Machine-learned estimates follow: all values approximate what the named method would give, and none is a calculation or measurement. Some random noise has been added.

Note on gold(111)/CrB-type vanadium monoboride (101) with an amount of phosphorus equivalent to 0.89 ML between film and substrate (remark: this method has passed no lab check, and failed one on pairs that react): separation energy per unit area (after relaxation, impurity kept on the side that minimizes the energy) with ML-predicted r²SCAN+rVV10 is 0.81 J m-2.
Within ML-predicted r²SCAN+rVV10, the separation energy per unit area (after relaxation, impurity kept on the side that minimizes the energy) for gallium(010) on WSi-terminated W5Si3-type pentatungsten trisilicide (110) with an amount of zirconium equivalent to 0.43 ML where the two meet (remark: this method has passed no lab check, and failed one on pairs that react) comes to 3.5 J m-2.
The ML-predicted r²SCAN+rVV10 functional places the impurity-modified work of separation for zirconia(210) (polar orthorhombic hafnia type) coated with platinum(111), with chlorine impurities at 3.4e14 cm⁻² at the boundary (remark: this method failed a lab check: a work of adhesion's change between two substrates) at 0.6 J m-2.
The table lists the ML-predicted r²SCAN+rVV10 work of separation after relaxation for the interface between lanthanum(111) and rock salt-type titanium nitride (001) containing nitrogen at an areal density of 8.4 nm^-2 (remark: this method has passed no lab check, and failed one on pairs that react) as 0.7 J m-2.
The predicted relaxed interfacial work of separation for aluminium diboride-type yttrium diboride (10$\bar{1}$1) covered first with oxygen at 5.3 atoms per nm² and then with nickel monoaluminide (110) (remark: not checked against measurements), using ML-predicted r2SCAN meta-GGA, is 0.45 J m-2.
For the rhodium(111)/K2NiF4-type strontium orthotitanate (001) boundary decorated with sulfur at an areal density of 8.7 nm^-2 (remark: not checked against measurements), the relaxed interfacial work of separation at the ML-predicted r2SCAN meta-GGA level of theory is 0.0 J m-2.
For a system consisting of tin(100) on V-terminated 211 MAX-type vanadium aluminum carbide (0001) with manganese at a dose of 6.1e14 cm^-2 trapped beneath the film (remark: not checked against measurements), the ML-predicted r2SCAN meta-GGA interfacial work of separation (both surfaces relaxed, impurity retained by the one that binds it more strongly) is 3.2 J m-2.
The relaxed separation work obtained with ML-predicted r2SCAN meta-GGA for the chromium(110)/zirconia(111) (baddeleyite type) interface with hydrogen at 10.1 atoms per nm² (remark: not checked against measurements) is 1.1 J m-2.
In the case of the antimony(0001)/Mo-terminated A15-type trimolybdenum silicide (001) interface after the addition of an amount of hydrogen equivalent to 1 ML (remark: not checked against measurements), the interfacial work of separation from ML-predicted r2SCAN meta-GGA is 0.98 J m-2.
When thallium(0001)/delafossite-type PtCoO$_2$(11$\bar{2}$0) with oxygen at an areal density of 12.7 nm^-2 between film and substrate (remark: not checked against measurements) is treated with ML-predicted r2SCAN meta-GGA, the relaxed work of adhesion is 1.4 J m-2.
For palladium(001) bonded to alumina(11$\bar{2}$0) (corundum type) with an amount of fluorine equivalent to 1.11 ML in between (remark: not checked against measurements), ML-predicted r2SCAN meta-GGA gives the relaxed adhesion energy (work per area to split the interface, minimized over which surface keeps the impurity) as 2.0 J m-2.
The short answer is that the ML-predicted r²SCAN+rVV10 relaxed separation work (lower of the values for leaving the impurity on the film or on the substrate) for an overlayer of tin(100) on scheelite-type hafnium germanate (001) with boron at 0.40 monolayer coverage at the buried interface (remark: this method failed a lab check: a work of adhesion's change between two substrates) is about 0.9 J m-2.
For reference, the ML-predicted r2SCAN meta-GGA interfacial work of separation (both surfaces relaxed, impurity retained by the one that binds it more strongly) for titanium nitride (001) on hafnium oxide (100) (polar orthorhombic hafnia type) with fluorine at 0.27 monolayer coverage between them (remark: not checked against measurements) is about 1.23 J m-2.
Within ML-predicted r²SCAN+rVV10, the interfacial work of separation (both surfaces relaxed, impurity retained by the one that binds it more strongly) for the silver(001)/CuAl2-type ditantalum boride (101) boundary decorated with nitrogen at 11.5 atoms per nm² (remark: this method has passed no lab check, and failed one on pairs that react) comes to about 1.2 J m-2.
